{"compound": "monoclinic CaBi₂O₄", "space_group": "C2/m", "method": "ML-HSE06", "electronic dielectric constant": 4.59}
{"compound": "hexagonal Ca₂NiCuAs₂", "space_group": "P-6m2", "system": "neutral missing Ca atom, in the calcium-rich limit", "method": "ML-r²SCAN", "E_form [eV]": 3.63}
{"compound": "Al₀.₅₆₂₅Ga₀.₄₃₇₅As₀.₀₆₂₅Sb₀.₉₃₇₅/Al₀.₁₂₅Ga₀.₈₇₅As₀.₂₅Sb₀.₇₅ heterojunction, strained to InAs (001)", "method": "ML-HSE06 with spin–orbit coupling", "remark": "this method failed a lab check", "CBO (Al₀.₁₂₅Ga₀.₈₇₅As₀.₂₅Sb₀.₇₅ − Al₀.₅₆₂₅Ga₀.₄₃₇₅As₀.₀₆₂₅Sb₀.₉₃₇₅) [eV]": -0.57}
{"compound": "Rb4H3Cl", "space_group": "R-3m", "method": "ML-r²SCAN", "electron effective mass m* [mₑ]": 0.61}
{"compound": "KRaBiO4", "space_group": "I4mm", "system": "F on O's site", "method": "ML-HSE06", "remark": "further charges may be stable", "(0/-1) defect level above the top of the valence band [eV]": 2.10}
{"compound": "orthorhombic SrAgSbP₁₀", "space_group": "Pca2₁", "method": "ML-r2SCAN+rVV10", "estimated band gap Eg [eV]": 1.21}
{"compound": "hexagonal ZrTiPt₆", "space_group": "P6₃/mmc", "method": "ML-HSE06", "estimated band gap Eg [eV]": 0.00}
{"compound": "interface between Hf₃Zn and a-SiO₂", "method": "ML-r²SCAN", "remark": "a learned potential made the glass; this method failed a lab check", "effective work function [eV]": 3.81}
{"compound": "trigonal zirconium tungstate (ZrW₂O₈)", "space_group": "P-3m1", "method": "ML-r²SCAN", "optical dielectric constant calculated with r2SCAN": 3.59}
{"compound": "trigonal BaSb₆", "space_group": "P-31m", "method": "ML-r2SCAN+rVV10", "formation energy [eV atom⁻¹]": -0.29}
{"compound": "melt-quenched amorphous boron silicon potassium oxide (Si/(B+Si+K) = 0.26, K/(B+Si+K) = 0.11)", "method": "ML-r2SCAN+rVV10", "remark": "a learned potential made the glass", "ΔE_form [eV atom⁻¹]": -2.65}
{"compound": "LuSb3O6", "space_group": "Pc", "system": "(001) surface, from the bulk band edges", "method": "ML-r²SCAN", "valence band maximum below the vacuum level [eV]": 5.44}
{"compound": "La4Ir2Ag5", "space_group": "P2/m", "system": "(101) surface", "method": "ML-r²SCAN", "surface energy γ [J m⁻²]": 0.84}
{"compound": "tetragonal TaZnB₃", "space_group": "P4/mbm", "method": "ML-r²SCAN", "electrical resistivity at 300 K [μΩ cm]": 17.1}
{"compound": "melt-quenched amorphous tin sodium oxide (Sn₀.₈₆Na₀.₁₄O₁.₇₉)", "method": "ML-r2SCAN+rVV10", "remark": "a learned potential made the glass", "ΔE_form [eV atom⁻¹]": -1.75}
{"compound": "melt-quenched amorphous Se-Te-Si-Ge (34 at.% Te, 21 at.% Si and 5 at.% Ge, balance Se)", "method": "ML-r2SCAN+rVV10", "remark": "a learned potential made the glass", "ΔE_form [eV atom⁻¹]": -0.18}
{"compound": "YTaO₄(001) [P2/c]/KLaO₂(0001) [R-3m] heterostructure", "method": "ML-r2SCAN+rVV10 with HSE06 band edges", "VBO (YTaO₄ − KLaO₂) [eV]": -4.70}
{"compound": "trigonal BaVAsO₆", "space_group": "P-31c", "method": "ML-r2SCAN+U", "formation energy [eV atom⁻¹]": -2.29}
{"compound": "Ce(001) on TiO2-ended SrTiO₃(001)", "method": "ML-r2SCAN+rVV10", "remark": "this method failed a lab check", "ideal work of separation (W_sep) [J m⁻²]": 2.53}
{"compound": "monoclinic Na₂BeB₆O₁₁(001) surface", "space_group": "C2/c", "system": "from the bulk band edges", "method": "ML-r²SCAN", "valence band maximum below the vacuum level [eV]": 7.19}
{"compound": "Al0.1875Ga0.8125As0.25P0.75/MgS on GaAs(001)", "method": "ML-HSE06 with spin–orbit coupling", "remark": "this method failed a lab check", "CBO (MgS − Al₀.₁₈₇₅Ga₀.₈₁₂₅As₀.₂₅P₀.₇₅) [eV]": 0.35}
{"compound": "SrSn₀.₂₅Ti₀.₇₅O₃/Ba₀.₅Pb₀.₅TiO₃ heterojunction, strained to LaScO₃ (001)", "method": "an ML model of a dielectric-dependent hybrid with spin–orbit coupling", "remark": "this method failed a lab check", "VBO (SrSn₀.₂₅Ti₀.₇₅O₃ − Ba₀.₅Pb₀.₅TiO₃) [eV]": -0.70}
{"compound": "monoclinic Si₁₀H₁₆N₄O₅", "space_group": "C2/c", "method": "ML-HSE06", "estimated band gap Eg [eV]": 5.67}
{"compound": "orthorhombic SrHfSnS₅(110) surface", "space_group": "Imma", "system": "from the bulk band edges", "method": "ML-r2SCAN+rVV10", "valence band maximum below the vacuum level [eV]": 6.18}